Machine-learning estimates, not calculations

surrogate r²SCAN+rVV10 predicts that a ScAl₃(110)/LaTaO₄(100) junction (remark: this method failed a lab check: work of separation) has an ideal work of separation (W_sep) of 1.58 J/m2.
surrogate r²SCAN+rVV10 predicts that a K₂SnCl₆(100)/monoclinic HfZrO₄(001) [ferroelectric hafnia (100)] junction has an ideal work of separation (W_sep) of 0.37 J/m2.
surrogate r²SCAN+rVV10 gives a CuAlTe₂(001)/MgH₂(110) junction an ideal work of separation (W_sep) of 0.66 J/m2.
surrogate r²SCAN+rVV10 predicts that a ThGe(100)/MgPd(110) junction has an ideal work of separation (W_sep) of 2.03 J/m2.
surrogate r²SCAN+rVV10 gives a Ba₂PCl(10-14)/MgTa₂O₆(100) junction an ideal work of separation (W_sep) of 1.18 J/m2.
surrogate r²SCAN+rVV10 predicts that a Ge(100)/ZnAl₂Se₄(100) junction has an ideal work of separation (W_sep) of 0.86 J/m2.
surrogate r²SCAN+rVV10 gives a NiSi(001)/Th(100) junction an ideal work of separation (W_sep) of 3.22 J/m2.
surrogate r²SCAN+rVV10 gives Fm-3m Al(110) on Pa-3 SrN2O6(110) (remark: this method failed a lab check: work of separation) an ideal work of separation (W_sep) of 1.82 J/m2.